Estimated by a model fitted to DFT

AlAs, interstitial O atom carrying total charge 0, zinc-blende by ML-predicted r2SCAN → diffusion barrier 2.09 eV